Properties predicted by machine learning for real and hypothetical materials (not simulated directly)

When MgIn4NiO8 (space group P-3m1) is calculated with ML-DFT-r2SCAN, the in-plane (ab) hole effective mass is 5.5 mₑ.

We ran ML-r2SCAN+rVV10 on TiN(001) on SnO2(110) (rutile structure) and found that its interlayer distance at the interface is 1.94 Å.

We ran ML-r2SCAN shifted to the HSE06 gap on bismuth orthophosphate (space group I4_1/amd) and found that its long-wavelength limit of the optical refractive index n∞ is 1.94.

We ran ML-r2SCAN+rVV10 on Mg2AlInI3Br3 (space group P21/m) and found that its elastic modulus (E) is 17.8 GPa.

When BaFe3Co5Ru3W (space group C2/m) is calculated with ML-DFT-r2SCAN, the transport spin polarization is 25 %.

When Zn2O(SO4) (space group C2/m) is calculated with ML-DFT-r2SCAN, the polaron-renormalised hole mass is 9.0 mₑ.

When Sr2CH (space group R-3m) is calculated with ML-DFT-r2SCAN, the in-plane (ab) hole effective mass is 2.76 mₑ.

When Zr4Ga6S3N6 (space group I4mm) is calculated with ML-DFT-r2SCAN, the R at λ = 550 nm is 33.2 %.

We ran ML-DFT-r2SCAN on a neutral boron monovacancy in MoMn2B4 (space group Immm) and found that its M_tot(with vacancy) − M_tot(pristine) is 0.867 μ_B.

When GeIrSe4 (space group C2/m) is calculated with ML-r2SCAN+rVV10, the optical absorption per unit volume of a small spherical particle in water between 700 and 1350 nm is 7.20 μm²/μm³.

We ran ML-DFT-r2SCAN on CsKZn3SnN4 (space group P1) and found that its r2SCAN band gap without spin-orbit coupling is 0.92 eV.

When C15H12IF2P3O3 (space group P-1) is calculated with ML-r2SCAN + SOC, the valence-band spin splitting Δv is 0.00 meV.